Task: estimate the ML-r2SCAN+rVV10 with HSE06 band edges result for Pr on Na's site in RaNa7Ca7P15 (Cm) (in the growth that favours it most) (remark: further charges may be stable).
Answer: formation energy with the Fermi level at midgap 1.46 eV

Task: estimate the ML model of the study of adsorption in HSE06+D4 (starting from r2SCAN's structures) result for the (11-20) face of W18HgS35 (P3m1).
Answer: CO adsorption energy (HSE06+D4) -2.01 eV

Q: What does ML-DFT (r2SCAN) give for Al2InN3 (Cc)?
A: The estimated bandgap energy is 2.52 eV.

Q: What does ML-DFT (r2SCAN) give for Sn2RuLa6 (P-62m)?
A: The plasma frequency is 1.82 eV.

Q: What does ML-DFT (r2SCAN) give for the (10-1) surface of BiSc3Ge6Te12 (P-1)?
A: The VBM depth below vacuum is 4.89 eV.

Task: estimate the ML-r2SCAN+rVV10 result for the (011) face of PbCu3 (Pmmn).
Answer: electron work function 4.28 eV

Task: estimate the ML-DFT (r2SCAN) result for ZnAu3Ca2 (Pmm2).
Answer: shear modulus of elasticity 20.4 GPa

Q: What does ML-r2SCAN with HSE06 band edges give for Bi(Sr) in BiSrS2Br (Cmcm) (at the allowed chemical potentials that minimize its formation energy) (remark: further charges may be stable)?
A: The formation energy with the Fermi level at midgap is -0.19 eV.